crystal, space group, theory, G [GPa]
Se12H12F12, P-1, ML-r²SCAN+rVV10, 7.7
Pt13SnAl3Mg2Hf3, P3m1, ML-r2SCAN, 71